1. TmTb3 [Cmcm]: ML-r2SCAN interband contribution to ε$_{2}$ at 1.25 eV 25.0
2. LaPd4CuSb2 [P-6m2]: ML-r2SCAN interband contribution to ε$_{2}$ at 1.25 eV 16.6